Machine-learning estimates, not calculations

Crystal; Theory; Work of separation (WoS) [J m⁻²]
Cd(0001)/Cr₂AlC(0001); estimated r2SCAN+rVV10; 2.6